Learned estimates of DFT results for real and hypothetical materials.

Calculations on columbite nickel niobate with ML-HSE06, on the structure from r2SCAN yield an ε∞ of 5.0. Calculations on amorphous Si67Y17Ta16 oxide with ML-DFT (r2SCAN) (remark: a learned potential made the glass) yield an estimated electronic band gap taking tail states into account of 4.1 eV. Calculations on Tb on the Mg site in Mg4STe3 (space group Pmn2_1, no. 31) (defect formation energy minimized over growth conditions) with ML-r2SCAN+rVV10 with HSE06 band edges (remark: further charges may be stable) yield a formation energy with the Fermi level at midgap of 0.6 eV. Calculations on I on the Te site in barium telluride (space group Fm-3m, no. 225) with ML-hybrid DFT (HSE06) (remark: further charges may be stable) yield a donor level (1+/0) above Ev of 2.3 eV. Calculations on Ba2CeIrO6 (space group P2_1/c, no. 14) with ML-DFT (r2SCAN) yield a Drude plasma energy ħΩ_p of 0.7 eV. Calculations on V9Co4BS9 (space group Pm) with ML-DFT (r2SCAN) yield a bulk elastic modulus of 92 GPa. With ML-r2SCAN with HSE06 band edges, we obtain for VNi2Ga on Si(110), with segregated Te (remark: this method failed a lab check) a Schottky barrier to the conduction band of 0.2 eV. Calculations on BiO3RbSn (space group P2_1/m, no. 11) with ML-r2SCAN+rVV10 yield an electron effective mass of 0.7 m₀.